# Machine-learning estimates for real and hypothetical materials (not calculations)

* Fe2TiO5 (P-1), (010) surface: ML-r²SCAN surface energy per unit area 0.90 J/m²
* CdNa3F6 (R-3), (21-34) surface plane: ML-r²SCAN surface energy per unit area 0.37 J/m²
* Li2Ti4AgAs3O17 (Pnma), (100) surface: ML-r²SCAN surface energy per unit area 0.76 J/m²
* CuGeAsTe (Pmn21), (100) surface plane: ML-r²SCAN surface energy per unit area 0.42 J/m²